Learned estimates of DFT results for real and hypothetical materials (not calculations)

Formula & Space group & System & Theory & Result \\
\hline
W & Im-3m & dilute Si solute & ML-r²SCAN & heat of solution ΔH_sol from the pure element 0.53 eV \\
La3Lu15Si4Ir6Pd4 & I-4m2 & - & ML-r²SCAN & room-temperature resistivity 107 μΩ cm \\